Output of a DFT surrogate for possibly hypothetical materials:

ML-r²SCAN predicts that CsSrMn4Pt4O20 [Amm2, no. 38] has a predicted band gap of 0.0 eV.

ML-GGA-PBEsol gives LiCuGa2 [F-43m, no. 216] a predicted band gap of 0.0 eV.

ML-r2SCAN+D4 gives KS [C2/m, no. 12] a predicted band gap of 2.0 eV.

ML-r²SCAN predicts that Al12Zr35N25 [P-4c2, no. 116] has a predicted band gap of 0.0 eV.